1. orthorhombic GeSe(001)/cubic GaAs(110) interface: ML-r²SCAN+rVV10 with HSE06 band edges valence offset (film less substrate) -0.07 eV
2. Gd2S2Po in I4/mmm, substitutional zirconium impurity at the gadolinium site (Zr_Gd), growth conditions most conducive to defect formation: ML-r²SCAN with HSE06 band edges (remark: further charges may be stable) formation energy with Fermi level in mid gap 0.43 eV
3. CsMo6Te7(14-50) in R-3: ML-DFT-r2SCAN work function 4.69 eV
4. TlBiSn2(AlO3)4 in P-1: ML-DFT-r2SCAN shear modulus 44.8 GPa
5. Sr7La14Al7AgPt5 in P4/mmm: ML-DFT-r2SCAN shear modulus 19.7 GPa
6. non-crystalline W0.65In0.35O2.48: ML-DFT-r2SCAN (remark: a learned potential made the glass) static dielectric constant 11.1
7. CsFe4O8 in I4/m: ML-r²SCAN+U shear modulus 47.4 GPa
8. Gd2VO5 in Pnma: ML-r²SCAN+U and HSE06 static dielectric constant 14.3